Learned estimates of DFT results for real and hypothetical materials.

a-HfO₂ with an AlIr overlayer by ML-r²SCAN (remark: a learned potential made the glass) → rigid work of separation 2.65 J/m2
BaHI (001)/Ba₄As₂O (101) stack by ML-r²SCAN+rVV10 (remark: this method failed a lab check) → interfacial work of separation 0.28 J/m2
Be3Cd on amorphous ZrO2 by ML-r²SCAN (remark: a learned potential made the glass; this method failed a lab check) → effective work function (EWF) 3.63 eV
interface between Nb₅Si₃ and GaAs (110) by ML-r²SCAN with HSE06 band edges (remark: this method failed a lab check) → n-type SBH 0.51 eV
amorphous Ti60B24Ba16 oxide by ML-r²SCAN+rVV10 (remark: a learned potential made the glass) → density 3.90 g/cm³
Rh(001) on Ta-ended TaN(10−11) (tungsten carbide structure) by ML-r²SCAN+rVV10 (remark: this method failed a lab check) → interfacial work of separation 5.63 J/m2
MoCr2Ir5 (space group Fmm2) by ML-r²SCAN → average linear thermal expansivity at T = 300 K 7.3 ×10⁻⁶ K⁻¹
ZrRu (110)/ZnTe (110) by ML-r²SCAN+rVV10 with HSE06 band edges (remark: this method failed a lab check) → n-type SBH 0.66 eV